Machine-learning estimates, not calculations

| formula | theory | remark | work of separation [J/m²] |
|---|---|---|---|
| bcc W(110) grown on CsCl-type LiTl(111) | ML-estimated r2SCAN+rVV10 | - | 2.42 |
| tetragonal AgInS2(101) grown on cubic TiNiSn(110) | ML-estimated r2SCAN+rVV10 | - | 1.94 |
| body-centered tetragonal In(101) grown on tetragonal Zr3Te(110) | ML-estimated r2SCAN+rVV10 | - | 3.01 |
| I4/mmm Pa(110) on Pm-3n W(111) | ML-estimated r2SCAN+rVV10 | - | 4.88 |
| monoclinic BiVO4(11-1) grown on rhombohedral MgCN2(01-12) | ML-estimated r2SCAN+rVV10 | - | 0.5 |
| rhombohedral KTbS2(10-14) grown on tetragonal CdSnAs2(110) | ML-estimated r2SCAN+rVV10 | - | 0.49 |
| oP10-CrB4(101) grown on cubic TiRu(100) | ML-estimated r2SCAN+rVV10 | - | 4.15 |
| fcc Ag(100) grown on cubic In2O3(100) | ML-estimated r2SCAN+rVV10 | this method failed a lab check: work of separation | 1.21 |
| fluorite-type NiSi2(110) grown on D022 NbGa3(112) | ML-estimated r2SCAN+rVV10 | - | 2.21 |
| cubic Pd3Sn(100) grown on hexagonal Mg(0001) | ML-estimated r2SCAN+rVV10 | - | 3.44 |
| cubic NbO(100) grown on rhombohedral Ba2BiSbO6(11-20) | ML-estimated r2SCAN+rVV10 | this method failed a lab check: work of separation | 2.74 |
| C15 HfMo2(111) grown on cubic SnTe(111) | ML-estimated r2SCAN+rVV10 | this method failed a lab check: work of separation | 2.72 |
| Pnma CaZrO3(010) on Cmcm BaZnOS(010) | ML-estimated r2SCAN+rVV10 | - | 0.66 |
| rock-salt TbTe(100) grown on bcc Nb(100) | ML-estimated r2SCAN+rVV10 | - | 1.88 |
| cubic ScAs(100) grown on cubic Fe(110) | ML-estimated r2SCAN+rVV10 | - | 2.51 |
| cubic LaH2(110) grown on cubic Na2Se(110) | ML-estimated r2SCAN+rVV10 | this method failed a lab check: work of separation | 0.65 |
| cubic HfRu(110) grown on cubic SnTe(111) | ML-estimated r2SCAN+rVV10 | this method failed a lab check: work of separation | 1.98 |
| Fm-3m Au(111) on P2/c Lu2WO6(101) | ML-estimated r2SCAN+rVV10 | this method failed a lab check: work of separation | 0.94 |
| Fd-3m YPt2(110) on Cmcm HfSi2(010) | ML-estimated r2SCAN+rVV10 | - | 4.06 |
| C40 NbGe2(10-11) grown on hexagonal LaSeF(0001) | ML-estimated r2SCAN+rVV10 | this method failed a lab check: work of separation | 0.83 |
| Pm-3n Nb3Au(100) on Pm-3n V3Ge(100) | ML-estimated r2SCAN+rVV10 | - | 4.21 |
| cubic Nb3Ge(100) grown on hexagonal BN(0001) | ML-estimated r2SCAN+rVV10 | this method failed a lab check: work of separation | 0.51 |
| Cc Cu2SiSe3(010) on Fd-3m Bi2Sn2O7(110) | ML-estimated r2SCAN+rVV10 | - | 0.92 |
| hexagonal Ta5N6(0001) grown on orthorhombic ZrGe2(010) | ML-estimated r2SCAN+rVV10 | - | 2.94 |